We used a machine-learned model to estimate what the named method would give for every value below; these are not calculations or measurements. Some random noise has been added.

With the estimated r²SCAN functional, the film-substrate work of separation (including relaxation, with the impurity remaining on the surface where it is more stable) for Ag (001) on HfSi (111) with Zr at a dose of 1.0e15 cm^-2 trapped beneath the film (remark: not checked against measurements) works out to about 2.4 J/m2.
If estimated r²SCAN is used for the Sb-on-Si substitution where Sc3Si5 (AlB2 type with ordered vacancies) meets SiGe (110) (remark: an idealized interface), the resulting segregation energy (minimum dopant energy over interface sites minus its energy within the semiconductor) is about -0.7 eV.
Using estimated r²SCAN+rVV10, we find that the relaxed work of adhesion for the Ir (111)-on-Ti-terminated Ti5Si3 (10-11) interface carrying H at a dose of 1.1e15 cm^-2 (remark: this method has passed no lab check, and failed one on pairs that react) is about 3.5 J/m2.
With the estimated r²SCAN functional, the segregation energy for the Ta interstitial at the interface between ScB2 and SiGe (001) (remark: an idealized interface) works out to -3.0 eV.
